Surrogate-model predictions

4H-SiC, Se_Si-Si_i complex / surrogate HSE06 / Fermi-level-dependent binding energy at the valence band's top -2.27 eV
ferroelectric orthorhombic HfO2, V_O vacancy next to a N atom at an interstitial site / ML-predicted HSE06 / neutral complex dissociation energy 2.85 eV
rock-salt TiN, Sc on N moving with a neighbouring V_N / surrogate r2SCAN / activation energy for migration 4.14 eV
zinc-blende GaAs (F-43m), nearest-neighbor pair of Li replacing a Ga atom and a Cl atom occupying an As site / ML-HSE06 / binding energy (positive if they attract) (Fermi level at the valence band's top) 1.66 eV
crystalline InGaZnO4, with Ga and Zn ordered in rows, nearest-neighbor pair of Sb on the Ga site and substitutional N on the O sublattice / ML-predicted HSE06 / binding energy (positive if they attract) (Fermi level at the conduction band's bottom) 1.41 eV
hexagonal La2O3, substitutional Be on the La site and the Al-on-La substitution on neighbouring sites / ML-predicted HSE06 / neutral binding energy 0.29 eV
rutile GeO2, Li substituting for Ge in the first coordination shell of substitutional Na on the Ge site / estimated HSE06 (remark: shallow levels aren't counted) / transition level for -3/-4 relative to the VBM 2.46 eV
silicon, Sb_Si substitution paired with interstitial sodium / surrogate HSE06 (remark: shallow levels aren't counted) / +2/0 thermodynamic level below the CBM 0.16 eV
sphalerite ZnTe, Sc substituting for Zn and one S atom in place of a host Te atom side by side / ML-estimated HSE06 / binding energy of the neutral pair 0.34 eV
monoclinic ZrO2, N on O's site next to interstitial Cr / ML-HSE06 (remark: shallow levels aren't counted) / -1/-2 transition level relative to the CBM (downward) 0.14 eV
wurtzite AlN (P63mc), Na substituting for Al paired with Si in place of one Al atom / ML-predicted HSE06 / binding energy for E_F pinned at mid-gap 1.24 eV
β-Si3N4 (P63/m), Cd on the Si site paired with a H_i interstitial / estimated HSE06 (remark: shallow levels aren't counted) / ε(+1/0) referenced to the valence band edge 0.09 eV
cubic BN, nearest-neighbor pair of a Be_B substitution and Ag substituting for B / estimated HSE06 (remark: shallow levels aren't counted) / -1/-2 charge-state transition energy above the VBM 2.29 eV
2H-MoS2 (P63/mmc), N on the S site next to Na on the Mo site / ML-HSE06 / fixed-charge binding energy (q = -1) 0.81 eV
wurtzite GaN, complex of Nb substituting for Ga and P in place of one Ga atom / estimated HSE06 (remark: shallow levels aren't counted) / ε(+4/+3) − E_V 1.16 eV
α-quartz SiO2, Lu_Si-Sb_Si pair / ML-predicted HSE06 / complex binding energy, Lu_Si(-1) + Sb_Si(+1) → Lu_Si–Sb_Si(0) 1.13 eV